None of the values below was calculated or measured; each is a machine-learned estimate of what the named method would yield. Some random noise has been added.

Turning to Li on the Ge sublattice adjacent to a substitutional Re atom in Ge, the estimated HSE06 neutral-pair binding energy (positive when the pair is more stable than its separate neutral parts) amounts to 1.8 eV.
For an interstitial Sc atom in the first coordination shell of one S atom in place of a host Si atom in silicon, estimated HSE06 gives the binding energy (drop in energy from two distant neutral defects to one neutral pair) as 1.2 eV.
Estimated HSE06 puts the incremental interstitial binding energy for the S interstitial attached to the dopant-decorated vacancy Ga4V in silicon (remark: all defects neutral) at about 6.1 eV.
In the case of the Se3V cluster in Ge (Fd-3m) with interstitial W attached (remark: all defects neutral), the incremental interstitial binding energy from estimated HSE06 is about 1.67 eV.
For reference, the estimated HSE06 pair binding strength (energy by which the neutral pair lies below its separate neutral constituents) for the centre in SiGe (F-43m) resulting from the capture of a single Li interstitial by the V_Si defect is about 1.9 eV.
With exchange and correlation described by estimated HSE06, the neutral complex binding energy for La on a host lattice site with a single Sr atom replacing Ge as its nearest neighbour in germanium is 2.0 eV.
Method: estimated HSE06; property: defect-defect binding energy; structure: a pair of adjacent defects in Ge comprising S at a site normally held by Ge and substitutional Ni (remark: all defects neutral); value: 2.0 eV.
In the estimated HSE06 description of O occupying one Ge site in the first coordination shell of an interstitial C atom in Ge (remark: all defects neutral), the binding energy is about 2.7 eV.
Estimated HSE06 trap binding energy (last interstitial only, all species neutral, positive if trapped) for Au at an interstitial site held at a complex of one vacancy and three Zn on adjoining lattice sites in germanium: 4.3 eV.
The estimated HSE06 binding energy of the added interstitial for the Ta interstitial attached to the vacancy-centred Sb4V cluster in Ge (remark: all defects neutral) is 2.0 eV.
According to estimated HSE06, the binding energy (drop in energy from two distant neutral defects to one neutral pair) for a pair of adjacent defects in Si (Fd-3m) comprising P on the Si sublattice and a substitutional vanadium atom equals 1.5 eV.
Estimated total association energy (energy released when the vacancy and all dopants come together, all species neutral) for the vacancy-dopant cluster ZnSn2V in Ge (estimated HSE06): 2.4 eV.
For the neutral complex binding energy for F on a host lattice site and substitutional B on neighbouring sites in Ge (Fd-3m), the estimated HSE06 value is 0.45 eV.
Evaluating the neutral-interstitial binding energy for the defect in Si made by adding the Au_i defect to a vacancy decorated with four Sb on adjacent substitutional sites with estimated HSE06 gives about 2.3 eV.
Modelling Ni at an interstitial site trapped by a single SV defect in Ge with estimated HSE06, one finds that the sequential binding energy (energy with which the preformed neutral cluster holds one further neutral interstitial) is 3.20 eV.
